Estimates, from a fitted model

Take the ML-estimated elastic constant C44 of Al0.2Co6.32Sn0.6W0.88 to be 100 GPa.